ML estimates for possibly hypothetical materials (not calculations).

With ML-r2SCAN+rVV10, we obtain for Pt(111) on TaN(110) (rock salt structure) (remark: this method failed a lab check) a reversible work per unit area to separate the interface into two free surfaces of 4.77 J m⁻².
Calculations on the Bi(0001)/Na2O(111) interface with ML-r2SCAN+rVV10 with HSE06 band edges yield a φBn of 2.54 eV.